Machine-learning estimates, not calculations

Cr2AlC(0001) (P63/mmc) on a MnTe(0001) (P63/mmc) substrate by estimated r2SCAN+rVV10 (remark: this method failed a lab check: work of separation) → ideal work of separation (W_sep) 2.1 J m-2
Nb3Pt(111) (Pm-3n) on a NbSe2(0001) (P63/mmc) substrate by estimated r2SCAN+rVV10 → ideal work of separation (W_sep) 2.5 J m-2
NiB(010) (Cmcm) on a Ca2Ge(001) (Pnma) substrate by estimated r2SCAN+rVV10 (remark: this method failed a lab check: work of separation) → ideal work of separation (W_sep) 1.8 J m-2
Bi(0001) bonded to Pd-terminated delafossite-structured PdCoO2(0001) by estimated r2SCAN+rVV10 (remark: this method has passed no lab check, and failed one on pairs that react) → separation work 2.6 J m-2
TiN(100) (Fm-3m) on an Ir4Si5(001) (P21/m) substrate by estimated r2SCAN+rVV10 → ideal work of separation (W_sep) 2.2 J m-2
Im-3m Cs(111) on P-6m2 LiPd(0001) by estimated r2SCAN+rVV10 → ideal work of separation (W_sep) 1.4 J m-2
Pm-3m SrHg(100) on Pm-3m KMgH3(100) by estimated r2SCAN+rVV10 (remark: this method failed a lab check: work of separation) → ideal work of separation (W_sep) 0.5 J m-2
Ta(100) (Im-3m) on a Ti3AlC(110) (Pm-3m) substrate by estimated r2SCAN+rVV10 → ideal work of separation (W_sep) 4.5 J m-2
ZrB12(110) (Fm-3m) on a HfSi2(010) (Cmcm) substrate by estimated r2SCAN+rVV10 → ideal work of separation (W_sep) 4 J m-2
GeTe(11-20) (R3m) on a LaYO3(100) (Pnma) substrate by estimated r2SCAN+rVV10 → ideal work of separation (W_sep) 1.1 J m-2
P4/mbm V3B2(110) on F-43m InP(110) by estimated r2SCAN+rVV10 (remark: this method failed a lab check: work of separation) → ideal work of separation (W_sep) 3.2 J m-2
C2/m Ga2O3(100) on Pnnm FeSe2(101) by estimated r2SCAN+rVV10 → ideal work of separation (W_sep) 0.4 J m-2
Fm-3m PtIn2(110) on Cmmm Ta5B6(010) by estimated r2SCAN+rVV10 → ideal work of separation (W_sep) 3 J m-2
K(110) bonded to matlockite-structured LaOBr(001) by estimated r2SCAN+rVV10 (remark: this method failed a lab check: a work of adhesion's change between two substrates) → separation work 0.3 J m-2
P6/mmm ZrB2(10-11) on Pm-3n V3Sn(100) by estimated r2SCAN+rVV10 → ideal work of separation (W_sep) 3.9 J m-2
ScNi2(110) (Fd-3m) on a Nb(110) (Im-3m) substrate by estimated r2SCAN+rVV10 → ideal work of separation (W_sep) 4.3 J m-2
HoTl(100) (Pm-3m) on a GaN(11-20) (P63mc) substrate by estimated r2SCAN+rVV10 (remark: this method failed a lab check: work of separation) → ideal work of separation (W_sep) 3 J m-2
HoTl(111) (Pm-3m) on a PrB6(111) (Pm-3m) substrate by estimated r2SCAN+rVV10 → ideal work of separation (W_sep) 2 J m-2
Fe(110) bonded to fluorite-structured NiSi2(110) by estimated r2SCAN+rVV10 (remark: this method has passed no lab check, and failed one on pairs that react) → separation work 3.7 J m-2
K3Bi(0001) (P63/mmc) on a Ba3Nb2O8(0001) (R-3m) substrate by estimated r2SCAN+rVV10 → ideal work of separation (W_sep) 0.9 J m-2
TbZn(100) (Pm-3m) on a PdGe(011) (Pnma) substrate by estimated r2SCAN+rVV10 → ideal work of separation (W_sep) 2.9 J m-2
Fm-3m Al(111) on Pbcm PbO(100) by estimated r2SCAN+rVV10 (remark: this method failed a lab check: work of separation) → ideal work of separation (W_sep) 0.5 J m-2
Mo(110) (Im-3m) on a MgCu2(111) (Fd-3m) substrate by estimated r2SCAN+rVV10 → ideal work of separation (W_sep) 3.8 J m-2
LuIr2(100) (Fd-3m) on a Pt2Si3(10-10) (P63/mmc) substrate by estimated r2SCAN+rVV10 → ideal work of separation (W_sep) 3.5 J m-2
ScNi2(110) (Fd-3m) on a LaPb3(110) (Pm-3m) substrate by estimated r2SCAN+rVV10 → ideal work of separation (W_sep) 2.6 J m-2
BiNbO4(010) (Pnna) on a ZnFe2O4(111) (Fd-3m) substrate by estimated r2SCAN+rVV10 → ideal work of separation (W_sep) 1.2 J m-2
Cd(10-11) (P63/mmc) on a Sr4As2O(101) (I4/mmm) substrate by estimated r2SCAN+rVV10 (remark: this method failed a lab check: work of separation) → ideal work of separation (W_sep) 1.1 J m-2
Sb(0001) bonded to TaN(110) (rock salt type) by estimated r2SCAN+rVV10 (remark: this method has passed no lab check, and failed one on pairs that react) → separation work 1.5 J m-2
Cr3C2(101) (Pnma) on a Sr2TiO4(110) (I4/mmm) substrate by estimated r2SCAN+rVV10 (remark: this method failed a lab check: work of separation) → ideal work of separation (W_sep) 1.5 J m-2
PtAl(110) (P213) on a GaPO4(10-12) (P3121) substrate by estimated r2SCAN+rVV10 (remark: this method failed a lab check: work of separation) → ideal work of separation (W_sep) 1.7 J m-2
BaO(100) (Fm-3m) on a FeSi(100) (P213) substrate by estimated r2SCAN+rVV10 → ideal work of separation (W_sep) 1 J m-2
BaSnO3(110) (Pm-3m) on a PbTiO3(110) (Pm-3m) substrate by estimated r2SCAN+rVV10 → ideal work of separation (W_sep) 3 J m-2